ML-HSE06 predicts that FeCsF4 (#127) has an ε_inf of 2.40.
ML-HSE06 predicts that a tin-on-sulfur antisite (Sn_S) in SnPt2S6 (#12) (remark: further charges may be stable) has a (1+/0) CTL above the VBM of 0.69 eV.
ML-HSE06 + spin-orbit coupling gives the Al0.875Ga0.125As0.9375P0.0625/AlxGa1−xAs (x = 0.0625) interface, (110) orientation, at the in-plane lattice constant of Si0.5Ge0.5 (remark: this method failed a lab check) a valence-band edge of the first layer above that of the second layer of -0.51 eV.
ML-r2SCAN+rVV10 gives amorphous magnesium silicon barium strontium oxide (Mg0.6Si0.18Ba0.16Sr0.06O1.18) (remark: a learned potential made the glass) a density of 3.63 g/cm3.